Estimates for ideal, clean interfaces

LaBi(100) (Fm-3m)/ZrW2(100) (Fd-3m) interface by surrogate r2SCAN+rVV10 → work of separation W_sep 2.14 J m⁻²
Ti8C5(0001) (R-3m)/ZrO2(101) (P4_2/nmc) interface by surrogate r2SCAN+rVV10 (remark: this method failed a lab check: work of separation) → work of separation W_sep 3.09 J m⁻²
Fd-3m Ge(110) on Cmm2 V2MoO8(010) by surrogate r2SCAN+rVV10 → work of separation W_sep 1.34 J m⁻²
MoTe2(001) (P2_1/m)/Mg(10-11) (P6_3/mmc) interface by surrogate r2SCAN+rVV10 → work of separation W_sep 0.75 J m⁻²
F-43m ZnTe(100) on I-4m2 KGa3(112) by surrogate r2SCAN+rVV10 → work of separation W_sep 0.77 J m⁻²
La(100) (Fm-3m)/Be(10-10) (P6_3/mmc) interface by surrogate r2SCAN+rVV10 → work of separation W_sep 2.99 J m⁻²
Ag2ZnSiS4(010) (Pc)/Rb2P3(111) (Fmmm) interface by surrogate r2SCAN+rVV10 → work of separation W_sep 0.52 J m⁻²
ScAl3C3(0001) (P6_3/mmc)/Sr2NBr(0001) (R-3m) interface by surrogate r2SCAN+rVV10 → work of separation W_sep 0.74 J m⁻²
Im-3m W(110) on Cmce LaOS(201) by surrogate r2SCAN+rVV10 (remark: this method failed a lab check: work of separation) → work of separation W_sep 2.09 J m⁻²
TmTl(111) (Pm-3m)/YPd3(111) (Pm-3m) interface by surrogate r2SCAN+rVV10 → work of separation W_sep 2.6 J m⁻²
VIr3(100) (Pm-3m)/Ca2PI(10-14) (R-3m) interface by surrogate r2SCAN+rVV10 (remark: this method failed a lab check: work of separation) → work of separation W_sep 2.1 J m⁻²
P-62m Pt2Ge(10-10) on R-3c Ni3C(11-23) by surrogate r2SCAN+rVV10 → work of separation W_sep 3.62 J m⁻²
Cmc21 Rb2S3(010) on Pa-3 SrN2O6(100) by surrogate r2SCAN+rVV10 → work of separation W_sep 0.5 J m⁻²
Cu(111) (Fm-3m)/As(0001) (R-3m) interface by surrogate r2SCAN+rVV10 → work of separation W_sep 1.35 J m⁻²
Dy(0001) (P6_3/mmc)/RbNdS2(10-11) (R-3m) interface by surrogate r2SCAN+rVV10 (remark: this method failed a lab check: work of separation) → work of separation W_sep 1 J m⁻²
SrTl(110) (Pm-3m)/ZrSiS(001) (P4/nmm) interface by surrogate r2SCAN+rVV10 → work of separation W_sep 0.98 J m⁻²